# ML estimates

SiB9As7Se14 (space group P21)
functional: ML-r²SCAN
remark: without LO-TO splitting
ω_max(Γ): 897 cm-1